Machine-learning estimates for possibly hypothetical materials:

Within ML-DFT-r2SCAN, Hf₃Pd₄Zn (R3̄m, no. 166) is found to have an estimated band gap in the presence of spin-orbit coupling of 0.00 eV.

Li₂LaMnCrRe₂ (P2₁, no. 4) was studied in ML-DFT-r2SCAN, where its estimated band gap in the presence of spin-orbit coupling equals 0.01 eV.